# ML estimates for materials that may not exist (not simulated directly)

At the ML-HSE06 + SOC level, the Ga0.1875Al0.8125N/In0.1875Al0.4375Ga0.375N interface grown on GaN(0001) (remark: this method failed a lab check) shows an electron barrier from the first layer into the second of -1.07 eV. At the ML-HSE06 + SOC level, InP0.6875Sb0.3125/In0.3125Ga0.6875As0.3125Sb0.6875 on AlSb(110) (remark: this method failed a lab check) shows an electron barrier from the first layer into the second of 0.11 eV. According to ML-HSE06 + SOC, Si0.875Sn0.125/Si0.15625Ge0.84375 on Si(110) (remark: this method failed a lab check) has an electron barrier from the first layer into the second of 0.33 eV. According to ML-HSE06 + SOC, the InAs/InSb0.1875P0.8125 interface grown on AlAs0.4375Sb0.5625(110) (remark: this method failed a lab check) has an electron barrier from the first layer into the second of 0.34 eV. According to ML-HSE06 + SOC, the Al0.75In0.25N/ZnO interface grown on In0.0625Al0.9375N(0001) (remark: this method failed a lab check) has an electron barrier from the first layer into the second of -0.44 eV. According to ML-HSE06 + SOC, MgS0.125Se0.0625Te0.8125/MgTe on GaSb(110) (remark: this method failed a lab check) has an electron barrier from the first layer into the second of 0.16 eV. According to ML-HSE06 + SOC, Hg0.3125Cd0.0625Zn0.625O/Mg0.125Cd0.0625Zn0.8125O on Cd0.25Zn0.75O(0001) (remark: this method failed a lab check) has an electron barrier from the first layer into the second of 0.81 eV. At the ML-HSE06 + SOC level, the CdTe0.1875S0.8125/Ga0.875In0.125As interface grown on InP0.9375Sb0.0625(110) (remark: this method failed a lab check) shows an electron barrier from the first layer into the second of -0.17 eV.